None of the values below was calculated or measured; each is a machine-learned estimate of what the named method would yield. Some random noise has been added.

As for rock salt-structured TaN(001) covered first with chlorine at an areal density of 10.4 nm^-2 and then with Mo(110) (remark: this method has passed no lab check, and failed one on pairs that react), the work of separation after relaxation with ML-predicted r2SCAN+rVV10 comes out at 1.29 J/m2.
Result for Co(0001) bonded to Sn-terminated SrSnO<sub>3</sub>(010) with 13.3 hydrogen atoms per square nanometre in between (remark: this method failed a lab check: a work of adhesion's change between two substrates), ML-predicted r2SCAN+rVV10 level, relaxed interfacial work of separation: 1.03 J/m2.
The relaxed separation work for Au(111) deposited over oxygen impurities at 1.2e15 cm⁻² on polar orthorhombic hafnia-structured ZrO<sub>2</sub>(110) (remark: not checked against measurements), according to ML-predicted r²SCAN, is about 0.7 J/m2.
Going by ML-predicted r²SCAN, the work of separation for Ag(111) on baddeleyite-structured HfO<sub>2</sub>(001) with a sheet density of 1.2e15 hydrogen atoms per cm² between them (remark: not checked against measurements) should be 0.19 J/m2.
Method: ML-predicted r2SCAN+rVV10; property: relaxed film-substrate work of separation; structure: an interface holding 6.0e14 carbon atoms per square centimetre between CoAl(110) and ZrSi(111) (remark: this method has passed no lab check, and failed one on pairs that react); value: 3.5 J/m2.
Using ML-predicted r2SCAN+rVV10, we find that the work of separation after relaxation for the TiN(001)/rutile-structured TiO<sub>2</sub>(100) junction incorporating 1.2e15 nitrogen atoms per square centimetre (remark: this method failed a lab check: a work of adhesion's change between two substrates) is about 0.45 J/m2.
